# Estimates from a network trained on simulations for materials that may not exist (not simulated directly)

With ML-DFT (r2SCAN), we obtain for Ag3Hg2In3Te8 (P-4) a shear modulus of 14 GPa.
Calculations on Sn$_{13}$Co$_{4}$In$_{3}$ (#223) with ML-DFT (r2SCAN) yield a shear modulus of 28 GPa.
Calculations on GaScZnO$_{4}$ (#91) with ML-r2SCAN+rVV10 yield a shear modulus of 78 GPa.
Calculations on AuPt3Ag2 (P-3m1) with ML-DFT (r2SCAN) yield a shear modulus of 52 GPa.
Calculations on TlHf$_{3}$C$_{2}$ (#194) with ML-DFT (PBEsol) yield a shear modulus of 115 GPa.
With ML-DFT (r2SCAN), we obtain for AcBe2ZnP3 (P3m1) a shear modulus of 46 GPa.
With ML-DFT (r2SCAN), we obtain for Ru$_{5}$Sn$_{6}$ZnSc$_{7}$ (#189) a shear modulus of 53 GPa.
With ML-DFT (r2SCAN), we obtain for Zr6As6P3SeS2 (R-3m) a shear modulus of 51 GPa.